Approximate values from a learned model for known or invented materials (not first-principles results):

## In4GeBi4 (space group I4/m)
ML-r2SCAN+rVV10 results
modulus of rigidity (G): 7.9 GPa